{"formula": "amorphous Si₀.₅₂Ga₀.₃₄Ti₀.₁₄O₁.₈₃", "xc": "ML-r2SCAN with HSE06's shift", "remark": "a learned potential made the glass; this method failed a lab check", "estimated Tauc band gap [eV]": 4.55}
{"formula": "amorphous Ta₀.₆₅W₀.₁₄Ba₀.₁₂Ge₀.₀₉O₂.₃₄₅", "xc": "ML-r2SCAN with HSE06's shift", "remark": "a learned potential made the glass; this method failed a lab check", "estimated Tauc band gap [eV]": 4.43}
{"formula": "amorphous Ge24Sn34In12Se30", "xc": "ML-r2SCAN with HSE06's shift", "remark": "a learned potential made the glass; this method failed a lab check", "estimated Tauc band gap [eV]": 0.27}
{"formula": "amorphous As₈Sb₇₁Te₂₁", "xc": "ML-r2SCAN with HSE06's shift", "remark": "a learned potential made the glass; this method failed a lab check", "estimated Tauc band gap [eV]": 0.27}
{"formula": "amorphous Ag₇As₆₈Si₉Te₁₆", "xc": "ML-r2SCAN with HSE06's shift", "remark": "a learned potential made the glass; this method failed a lab check", "estimated Tauc band gap [eV]": 0.56}
{"formula": "amorphous Hf94La4Al2 oxide", "xc": "ML-r2SCAN with HSE06's shift", "remark": "a learned potential made the glass; this method failed a lab check", "estimated Tauc band gap [eV]": 5.50}
{"formula": "amorphous Al₀.₈₇Y₀.₀₇Mg₀.₀₆O₁.₄₇", "xc": "ML-r2SCAN with HSE06's shift", "remark": "a learned potential made the glass; this method failed a lab check", "estimated Tauc band gap [eV]": 5.64}
{"formula": "amorphous Ga₄₇Sb₁₄Se₃₉", "xc": "ML-r2SCAN with HSE06's shift", "remark": "a learned potential made the glass; this method failed a lab check", "estimated Tauc band gap [eV]": 0.95}
{"formula": "amorphous La₃₁Sb₂₅Te₂₇Zn₁₇", "xc": "ML-r2SCAN with HSE06's shift", "remark": "a learned potential made the glass; this method failed a lab check", "estimated Tauc band gap [eV]": 1.47}
{"formula": "amorphous As₂₄Ge₂₃P₁₄Si₃₉", "xc": "ML-r2SCAN with HSE06's shift", "remark": "a learned potential made the glass; this method failed a lab check", "estimated Tauc band gap [eV]": 1.03}
{"formula": "amorphous As₁₅Sb₁₆Te₆₉", "xc": "ML-r2SCAN with HSE06's shift", "remark": "a learned potential made the glass; this method failed a lab check", "estimated Tauc band gap [eV]": 0.53}
{"formula": "amorphous Ge₀.₃₂B₀.₃Si₀.₂Zr₀.₁₈O₁.₈₅", "xc": "ML-r2SCAN with HSE06's shift", "remark": "a learned potential made the glass; this method failed a lab check", "estimated Tauc band gap [eV]": 5.74}
{"formula": "amorphous Sb₃₀Si₃₃Te₃₇", "xc": "ML-r2SCAN with HSE06's shift", "remark": "a learned potential made the glass; this method failed a lab check", "estimated Tauc band gap [eV]": 0.64}
{"formula": "amorphous As₂₅Ge₁₇Sb₂₃Se₃₅", "xc": "ML-r2SCAN with HSE06's shift", "remark": "a learned potential made the glass; this method failed a lab check", "estimated Tauc band gap [eV]": 0.79}
{"formula": "amorphous Zr₀.₉₅Te₀.₀₅O₂", "xc": "ML-r2SCAN with HSE06's shift", "remark": "a learned potential made the glass; this method failed a lab check", "estimated Tauc band gap [eV]": 4.72}
{"formula": "amorphous In₁₂Te₈₈", "xc": "ML-r2SCAN with HSE06's shift", "remark": "a learned potential made the glass; this method failed a lab check", "estimated Tauc band gap [eV]": 0.58}
{"formula": "amorphous Y₀.₈₉B₀.₁₁O₁.₅", "xc": "ML-r2SCAN with HSE06's shift", "remark": "a learned potential made the glass; this method failed a lab check", "estimated Tauc band gap [eV]": 5.32}
{"formula": "amorphous As₂₅S₂₈Si₁₁Te₃₆", "xc": "ML-r2SCAN with HSE06's shift", "remark": "a learned potential made the glass; this method failed a lab check", "estimated Tauc band gap [eV]": 0.99}
{"formula": "amorphous Ge56Sb4Te40", "xc": "ML-r2SCAN with HSE06's shift", "remark": "a learned potential made the glass; this method failed a lab check", "estimated Tauc band gap [eV]": 0.33}
{"formula": "amorphous Sn₀.₄Li₀.₃₇La₀.₂₃O₁.₃₃", "xc": "ML-r2SCAN with HSE06's shift", "remark": "a learned potential made the glass; this method failed a lab check", "estimated Tauc band gap [eV]": 3.60}
{"formula": "Si₂₇.₆Sr₃.₄Ti₃.₄O₆₅.₅ glass", "xc": "ML-r2SCAN with HSE06's shift", "remark": "a learned potential made the glass; this method failed a lab check", "estimated Tauc band gap [eV]": 4.78}
{"formula": "amorphous Hf₀.₈₉Zr₀.₀₆B₀.₀₅O₁.₉₇₅", "xc": "ML-r2SCAN with HSE06's shift", "remark": "a learned potential made the glass; this method failed a lab check", "estimated Tauc band gap [eV]": 5.42}
{"formula": "amorphous Ti₀.₅₇Si₀.₄₃O₂", "xc": "ML-r2SCAN with HSE06's shift", "remark": "a learned potential made the glass; this method failed a lab check", "estimated Tauc band gap [eV]": 4.41}
{"formula": "amorphous Ta₀.₅₂Y₀.₃Hf₀.₁₈O₂.₁₁", "xc": "ML-r2SCAN with HSE06's shift", "remark": "a learned potential made the glass; this method failed a lab check", "estimated Tauc band gap [eV]": 4.90}
{"formula": "amorphous Al47La23Hf19Zr11 oxide", "xc": "ML-r2SCAN with HSE06's shift", "remark": "a learned potential made the glass; this method failed a lab check", "estimated Tauc band gap [eV]": 5.67}
{"formula": "amorphous Si87Ni13 oxynitride with 17% N", "xc": "ML-r2SCAN with HSE06's shift", "remark": "a learned potential made the glass; this method failed a lab check", "estimated Tauc band gap [eV]": 4.90}
{"formula": "amorphous Si₀.₆Al₀.₃₈Mg₀.₀₂O₁.₇₉", "xc": "ML-r2SCAN with HSE06's shift", "remark": "a learned potential made the glass; this method failed a lab check", "estimated Tauc band gap [eV]": 6.44}
{"formula": "amorphous Zr₀.₆₃Si₀.₂₂La₀.₀₈Y₀.₀₇O₁.₉₂₅", "xc": "ML-r2SCAN with HSE06's shift", "remark": "a learned potential made the glass; this method failed a lab check", "estimated Tauc band gap [eV]": 5.34}
{"formula": "amorphous As₂₇S₂₁Se₂₉Te₂₃", "xc": "ML-r2SCAN with HSE06's shift", "remark": "a learned potential made the glass; this method failed a lab check", "estimated Tauc band gap [eV]": 1.15}
{"formula": "amorphous Pb₄₅Se₂₇Te₂₈", "xc": "ML-r2SCAN with HSE06's shift", "remark": "a learned potential made the glass; this method failed a lab check", "estimated Tauc band gap [eV]": 1.01}
{"formula": "amorphous Bi42La37Si14Zr7 oxide", "xc": "ML-r2SCAN with HSE06's shift", "remark": "a learned potential made the glass; this method failed a lab check", "estimated Tauc band gap [eV]": 3.56}
{"formula": "amorphous Si66Ni22Zr12 oxide", "xc": "ML-r2SCAN with HSE06's shift", "remark": "a learned potential made the glass; this method failed a lab check", "estimated Tauc band gap [eV]": 5.53}